Machine-learning estimates, not calculations

θ-alumina, complex formed by a N interstitial defect and a substitutional Hf impurity at the Al site | ML-estimated HSE06 (remark: shallow levels aren't counted) | (-/2-) defect level below the bottom of the conduction band: 0.32 eV
CuAu-I ordered InGaAs2 (No. 115), complex formed by a Co interstitial defect and a substitutional Zn impurity at the Ga site, alloy with ordered site occupancy | ML-estimated HSE06 (remark: shallow levels aren't counted) | (+/0) defect level below the bottom of the conduction band: 0.27 eV
gallium nitride, complex formed by an O interstitial defect and a substitutional F impurity at the N site | ML-HSE06 (remark: shallow levels aren't counted) | (2+/0) defect level below the bottom of the conduction band: 2.41 eV
anatase TiO2 (I41/amd), Si on Ti's site next to interstitial Co | ML-HSE06 (remark: shallow levels aren't counted) | (2+/+) defect level below the bottom of the conduction band: 0.8 eV
β-silicon nitride, complex formed by a Mn interstitial defect and a substitutional Se impurity at the N site | estimated HSE06 (remark: shallow levels aren't counted) | (+/0) defect level below the bottom of the conduction band: 1.78 eV
rutile germanium dioxide, complex formed by a substitutional N impurity at the O site and a substitutional Cd impurity at the Ge site | estimated HSE06 (remark: shallow levels aren't counted) | (-/2-) defect level below the bottom of the conduction band: 2.11 eV
hexagonal lanthanum oxide, complex formed by a substitutional P impurity at the La site and a substitutional Cl impurity at the O site | estimated HSE06 (remark: shallow levels aren't counted) | (3+/+) defect level below the bottom of the conduction band: 1.66 eV
HfO2 (Pca21), Ti on Hf's site next to interstitial vanadium (V, which isn't a vacancy) | ML-predicted HSE06 (remark: shallow levels aren't counted) | (0/-) defect level below the bottom of the conduction band: 1.71 eV